Estimates, from a fitted model

Each compound, then its ML-estimated indentation hardness [GPa]
SnCrIr is 4.66
Li2Y5Ga8.9In0.1 is 4.65
VTiScSnNb is 4.82
NiMg(SiO3)2 is 10.9
Co0.6Mn0.4Te1.77 is 2.69
PbIr2 (Fm-3m) is 4.49
Ag3Ge is 3.03
VFe2Ge8 is 5.5
NdVGa4 is 4.80
Cu5Se4I2O12 is 3.48
Ce2Ga5Sn is 3.43
Y4Mn2Si5 is 7.8
Ca2NiRh4Cl2O10 is 6.2
Pt5S4 is 6.5
Hg0.2Be0.8S is 4.06
SrLuAgHg3 is 1.80
Cr3Tl2S2 is 1.54
CrRhNi is 2.28
Cr2.96Fe0.04Si is 18.5
V2.8Mo0.2Si is 11.8
La3NdZnCoCu15 is 4.88
CrFeGe is 5.2
VGe2 is 7.1
TlVSe2 is 1.57